Approximate values from a learned model for known or invented materials (not calculations).

[ML-r2SCAN+rVV10 with HSE06 band edges] interface between V(110) and MgCO3(10−14): n-SBH = 2.18 eV
[ML-HSE06+SOC] Al0.25Ga0.75As0.5P0.5/Hg0.25Cd0.1875Mg0.5625S0.75Te0.25 (substrate: GaAs0.25Sb0.75(001)) (remark: this method failed a lab check): ΔEc (Hg0.25Cd0.1875Mg0.5625S0.75Te0.25 relative to Al0.25Ga0.75As0.5P0.5) = -0.22 eV
[ML-DFT (r2SCAN)] Ce2Pd2Pb in P4/mbm: plasma energy ħω_p = 2.63 eV
[ML-r2SCAN with HSE06's shift] amorphous Zr67Sr23Y10 oxynitride with 49% N (remark: a learned potential made the glass; this method failed a lab check): predicted Tauc bandgap Eg = 3.06 eV
[ML-r2SCAN+rVV10] rock-salt NdSb(100) slab: workfunction = 4.08 eV
[ML-HSE06 on a learned potential's paths] monoclinic LiBiTiO4 in No. 13, migration of the oxygen vacancy, ion charge: -2, path: the easiest: migration barrier Em = 0.62 eV
[ML-DFT (r2SCAN)] Sr12SbP4N3 in P1, (13-1) surface: valence band maximum below the vacuum level = 2.33 eV
[ML-r2SCAN+U and HSE06] Sr2TiSe2O7 in Pm-3m: static relative permittivity = 38.0
[ML-r2SCAN+rVV10] Ta(111) contact to BiOCl monolayer: work of separation without relaxation = 0.93 J/m^2
[ML-r2SCAN with HSE06 band edges] Ag3In/4H-SiC(000-1) (remark: this method failed a lab check): n-SBH = 2.75 eV
[ML-r2SCAN+D3] amorphous Ge47Sb7Se46 (remark: a learned potential made the glass): predicted band gap excluding tail states = 1.35 eV
[ML-r2SCAN on a learned potential's paths] monoclinic Cd2SbAsIr4 in No. 15, cadmium diffusing interstitially, ion charge: 2, path: the easiest: migration barrier Em = 0.46 eV
[ML-DFT (r2SCAN)] Ba2Ca3Zr5O15 in R3c: optical dielectric constant calculated with r2SCAN = 4.33
[ML-DFT (r2SCAN)] In2TiTe4 in I-4, at 300 K: lattice thermal conductivity without isotope scattering = 1.74 W m-1 K-1
[ML-r2SCAN+U] LiSrCu3Os3O12 in R-3: bulk elastic modulus = 186 GPa
[ML-hybrid DFT (HSE06)] monoclinic Ca5ZrTi3O13 in No. 7: predicted energy gap = 4.34 eV
[ML-r2SCAN+rVV10 with HSE06 band edges] tetragonal PrOI(001)/monoclinic ZrS3(001) heterojunction (remark: 4f levels left out): ΔEv (PrOI relative to ZrS3) = -0.16 eV
[ML-DFT (r2SCAN)] amorphous Ba55Ti26Ga19 oxide (remark: a learned potential made the glass): DC dielectric constant = 14.7
[ML-hybrid DFT (HSE06)] monoclinic Cu2HgGeTe3Ti in No. 8, V_Cu center (remark: further charges may be stable): (0/−1) thermodynamic transition level above the valence band edge = 0.02 eV
[ML-DFT (r2SCAN)] orthorhombic CuZr2Au in No. 69: modulus of elasticity in shear = 42.1 GPa
[ML-hybrid DFT (HSE06)] Li3MgU3Pb3S13 in P-6: predicted energy gap = 1.83 eV
[ML-r2SCAN+rVV10] interface between CuPd(110) and Mg2SiO4(100) (remark: this method failed a lab check): interfacial cleavage energy = 1.05 J/m^2
[ML-DFT (r2SCAN)] cubic Zr2PtH6(110) slab in No. 225: workfunction = 3.65 eV
[ML-r2SCANh] K2HgO2 in C2/m: predicted energy gap = 3.34 eV